* CaGeOS (Pbcm): ML-r2SCAN vibrational free energy at 298 K 6 meV per atom
* ZrRu<sub>3</sub> (Pm-3m): ML-r2SCAN vibrational free energy at 298 K -26 meV per atom
* Li<sub>2</sub>CdSnS<sub>4</sub> (Pm): ML-r2SCAN+rVV10 vibrational free energy at 298 K -4 meV per atom
* Cd<sub>3</sub>In<sub>2</sub>GeS<sub>10</sub> (P1): ML-r2SCAN+rVV10 vibrational free energy at 298 K -19 meV per atom
* SrCr<sub>2</sub>SnO<sub>6</sub> (R3): ML-r2SCAN+U vibrational free energy at 298 K 46 meV per atom
* KGeBr<sub>3</sub> (Pna2<sub>1</sub>): ML-r2SCAN+rVV10 vibrational free energy at 298 K -73 meV per atom
* BiSnO<sub>2</sub>H (P2<sub>1</sub>/m): ML-r2SCAN vibrational free energy at 298 K 47 meV per atom
* Tl<sub>3</sub>TaSe<sub>4</sub> (I-43m): ML-r2SCAN+rVV10 vibrational free energy at 298 K -85 meV per atom